Task: estimate the ML-r2SCAN result for 90.1SiO₂-8.2Ta₂O₅-1.6Y₂O₃ glass (mol%) (remark: a learned potential made the glass).
Answer: formation energy E_f -2.9 eV/atom